compound, symmetry, case, method, remark, (+/0) CTL above the VBM [eV]
aluminium niobate (AlNbO4), "C2/m, monoclinic", Co substituting for Nb, ML-DD-RSH-CAM, further charges may be stable, 1.38
Li3AgO2, "P1, triclinic", Co substituting for O, ML-r²SCAN with HSE06 band edges, further charges may be stable, 1.18
RaGa2SiS6, P1, As on Si's site, ML-r²SCAN+rVV10 with HSE06 band edges, further charges may be stable, 2.03
Y3RhO6, "R-3, rhombohedral", O vacancy defect, ML-hybrid DFT (HSE06), further charges may be stable, 1.42
SrWTeO5F2, "P21/c, monoclinic", F vacancy defect, ML-DD-RSH-CAM, further charges may be stable, 4.67
WCrO6, Amm2, Ni on O's site, ML-hybrid DFT (HSE06), further charges may be stable, 2.48
Ga2SbSe4, "P4/nnc, tetragonal", H at an interstitial site, ML-hybrid DFT (HSE06), further charges may be stable, 1.28
AgBiGe2Se4, "Cm, monoclinic", Sn substituting for Bi, ML-r²SCAN+rVV10 with HSE06 band edges, further charges may be stable, 0.20